Machine-learning estimates, not calculations

According to ML-estimated r²SCAN+rVV10, I4/mcm CoSn2(100) on Pmmn Cu3Ge(001) has an interfacial work of separation of 1.67 J/m^2. According to ML-estimated r²SCAN+rVV10, P63mc Ru7B3(11-20) on I4/mmm HfH2(112) has an interfacial work of separation of 4.56 J/m^2. According to ML-estimated r²SCAN+rVV10, TaRu(101)/FeAl3Si2(001) has an interfacial work of separation of 3.88 J/m^2. According to ML-estimated r²SCAN+rVV10, TmIn3(100)/YPtSb(100) (remark: this method failed a lab check: work of separation) has an interfacial work of separation of 2.16 J/m^2. At the ML-estimated r²SCAN+rVV10 level, Ag(111)/K3P(0001) (remark: this method failed a lab check: work of separation) shows an interfacial work of separation of 0.56 J/m^2. According to ML-estimated r²SCAN+rVV10, Pt2B(0001)/Y5Si3(0001) has an interfacial work of separation of 3.04 J/m^2. At the ML-estimated r²SCAN+rVV10 level, NbIr(110)/CsBr(110) (remark: this method failed a lab check: work of separation) shows an interfacial work of separation of 0.6 J/m^2. According to ML-estimated r²SCAN+rVV10, NbC(100)/VN(100) has an interfacial work of separation of 1.64 J/m^2. At the ML-estimated r²SCAN+rVV10 level, CuInS2(101)/CaZnF4(112) shows an interfacial work of separation of 0.72 J/m^2. According to ML-estimated r²SCAN+rVV10, Sc2Si2O7(010)/ZnO(0001)A has an interfacial work of separation of 1.82 J/m^2. According to ML-estimated r²SCAN+rVV10, Ta(100)/NbP(101) has an interfacial work of separation of 4.6 J/m^2. At the ML-estimated r²SCAN+rVV10 level, NbPd3(112)/V2GaC(10-10) shows an interfacial work of separation of 2.6 J/m^2. According to ML-estimated r²SCAN+rVV10, Fm-3m Ir(100) on I-42m Cu2CdSnS4(001) (remark: this method failed a lab check: work of separation) has an interfacial work of separation of 2.51 J/m^2. At the ML-estimated r²SCAN+rVV10 level, BaMgF4(010)/SrHBr(001) shows an interfacial work of separation of 0.4 J/m^2. According to ML-estimated r²SCAN+rVV10, MnAs(10-10)/InGa3N4(010) [wurtzite (11-20)] (remark: this method failed a lab check: work of separation) has an interfacial work of separation of 1.48 J/m^2. According to ML-estimated r²SCAN+rVV10, Os(0001)/Ti3InN(110) has an interfacial work of separation of 5.07 J/m^2. At the ML-estimated r²SCAN+rVV10 level, orthorhombic BaTiO3(010)/trigonal Si3N4(10-10) shows an interfacial work of separation of 2.46 J/m^2. At the ML-estimated r²SCAN+rVV10 level, Mo3Ga(111)/CoAl(110) shows an interfacial work of separation of 3.89 J/m^2. At the ML-estimated r²SCAN+rVV10 level, AlB2(10-12)/Mg3NF3(100) (remark: this method failed a lab check: work of separation) shows an interfacial work of separation of 1.56 J/m^2. At the ML-estimated r²SCAN+rVV10 level, Ti2AlN(0001)/SrGeTeO6(11-20) (remark: this method failed a lab check: work of separation) shows an interfacial work of separation of 5.49 J/m^2. At the ML-estimated r²SCAN+rVV10 level, Ta2C(0001)/hexagonal BN(0001) (remark: this method failed a lab check: work of separation) shows an interfacial work of separation of 0.56 J/m^2. At the ML-estimated r²SCAN+rVV10 level, K(110) bonded to rock salt-type NaF(001) (remark: this method failed a lab check: a work of adhesion's change between two substrates) shows an interfacial work of separation of 0.21 J/m^2. According to ML-estimated r²SCAN+rVV10, Sr2Ru3O10(100)/V3Si(111) has an interfacial work of separation of 3.66 J/m^2. According to ML-estimated r²SCAN+rVV10, Ce(001) bonded to anti-CdI2-type Nb2C(01−12) (remark: this method has passed no lab check, and failed one on pairs that react) has an interfacial work of separation of 3.05 J/m^2.